Estimated by a model fitted to DFT

Calculations on CsAu(110) [Pm-3m] on top of SrZrO₃(001) [Pnma] with ML-predicted r2SCAN+rVV10 yield a separation work of 0.89 J/m^2.

With ML-predicted r2SCAN+rVV10, we obtain for Ag(110) [Fm-3m] on top of Zr₂InN(0001) [P6₃/mmc] a separation work of 2.95 J/m^2.

With ML-predicted r2SCAN+rVV10, we obtain for the Pd-terminated delafossite-type PdCoO₂(0001)–Y(0001) interface (remark: this method has passed no lab check, and failed one on pairs that react) an ideal work of separation (W_sep) of 4.99 J/m^2.

Calculations on NaInSe₂(01-12) [R-3m] on top of Pr₂O₂S(0001) [P-3m1] with ML-predicted r2SCAN+rVV10 yield a separation work of 0.56 J/m^2.

Calculations on Pmmn CuTe(001) on I4/mcm W5Si3(110) with ML-predicted r2SCAN+rVV10 yield a separation work of 1.52 J/m^2.

With ML-predicted r2SCAN+rVV10, we obtain for Pt₂Si(100) [I4/mmm] on top of AuBr(001) [P4₂/ncm] (remark: this method failed a lab check: work of separation) a separation work of 0.52 J/m^2.

With ML-predicted r2SCAN+rVV10, we obtain for Nb(100) [Im-3m] on top of CoSn₂(110) [I4/mcm] a separation work of 3.44 J/m^2.

Calculations on the GeO₂(101) (rutile type)–Li(110) interface with ML-predicted r2SCAN+rVV10 (remark: this method failed a lab check: a work of adhesion's change between two substrates) yield an ideal work of separation (W_sep) of 3.55 J/m^2.